Estimated by a model fitted to DFT

Crystal	Theory	Remark	W_sep [J/m2]
hexagonal Mg(10-10) on top of hexagonal Hf(10-10)	surrogate r²SCAN+rVV10	-	2.8
tetragonal NbAs(001) on top of rhombohedral RbSmSe2(10-11)	surrogate r²SCAN+rVV10	this method failed a lab check: work of separation	1.3
cubic BaNbO3(111) on top of fcc Au(110)	surrogate r²SCAN+rVV10	-	2.6
cubic ScAl3(110) on top of hexagonal NbSe2(0001)	surrogate r²SCAN+rVV10	-	1.6
I-4 Ni3P(110) on I4/mmm In(001)	surrogate r²SCAN+rVV10	-	1.9
hexagonal YGa2(10-11) on top of rhombohedral Ca2PI(0001)	surrogate r²SCAN+rVV10	this method failed a lab check: work of separation	0.3
fcc Rh(111) on top of monoclinic Sr2B2O5(101)	surrogate r²SCAN+rVV10	this method failed a lab check: work of separation	0.7
trigonal TiTe2(0001) on top of antifluorite Ir2P(110)	surrogate r²SCAN+rVV10	-	1.1
cubic SrMg(111) on top of hexagonal Pt2B(10-10)	surrogate r²SCAN+rVV10	-	3
P-3m1 Ta2C(0001) on Fm-3m TaC(100)	surrogate r²SCAN+rVV10	-	4
cubic PbTe(110) on top of cubic SiGe(110)	surrogate r²SCAN+rVV10	-	1
hexagonal Dy(10-10) on top of rock-salt MgO(100)	surrogate r²SCAN+rVV10	this method failed a lab check: work of separation	0.9
orthorhombic Ir2Si(001) on top of orthorhombic ScSi(111)	surrogate r²SCAN+rVV10	-	4
tetragonal MgF2(110) on top of rhombohedral KPrO2(0001)	surrogate r²SCAN+rVV10	-	0.3
fluorite-type BaF2(111) with a Zr(0001) overlayer	surrogate r²SCAN+rVV10	this method failed a lab check: a work of adhesion's change between two substrates	0.9
R-3m LiCoO2(10-14) on C2/m Al2O3(100)	surrogate r²SCAN+rVV10	-	2.5